Estimates, from a fitted model

For each compound: ML-estimated band gap [eV]; ML-estimated dielectric constant ε_∞
Ho3Mg0.5Si0.85Ge0.15S7 2.68 6.1
AgNb0.1Bi0.9O2 2.50 6.0
orthorhombic Sb0.58Bi1.072As0.268S3.08 (Pnma) 1.31 12.1
Cd0.98Rh0.02O 2.43 5.3
LiGdS2 3.37 5.5
Ir4Pb2Se13Sn 0.87 13.5
CsGd0.9Sm0.1ZnS3 (Cmcm) 3.62 4.79
K2HfZrS5 2.08 5.4
rhombohedral Ho0.25Dy0.75Ga3B4O12 (R32) 6.07 3.17
AgCl6Cs2Lu 5.42 2.97
CuIn0.99Ga0.01Se2 1.02 7.9
BaF3Mg 3.52 2.68
CaW0.4Mo0.6O4 4.34 3.78
hexagonal Ba0.8Mn0.2ReH9 (P6_3/mmc) 3.03 3.85
TaTiN3 1.30 12.1
CsCuIrO3 1.01 5.7
CsSe2Sm 2.89 5.2
K2Mg3S4 4.33 3.68
CsPbBr2.66Cl0.34 2.40 4.02
Ba2CoRb0.1Ag1.9Se2O2 1.46 6.6
Ti0.96Hf0.04PtGe 1.37 15.7
Al8Cl2O11 7.50 2.82
Al0.89In0.11Ag1.75As5.75Se11 1.41 10.9
Al0.5In0.5As 1.56 9.5